Approximate values from a learned model for real and hypothetical materials (not first-principles results):

With ML-r2SCAN+rVV10, we obtain for F-43m CdTe(110) with a P63/mmc Ti(0001) overlayer an interfacial dipole shift of 0.7 eV.

Calculations on Cd8Sb5Cl in I-4 with ML-r2SCAN+rVV10 yield an n-type DOS effective mass of 0.09 m_0.

Calculations on orthorhombic K4Ca4Mg2Ni5Pd5 in Pmm2 with ML-DFT-r2SCAN yield a Debye temperature of 229 K.

With ML-r2SCAN+rVV10, we obtain for Fm-3m Cu(110) with a Fm-3m Cu(100) overlayer, fit 3 a minimum interfacial distance of 2.4 Å.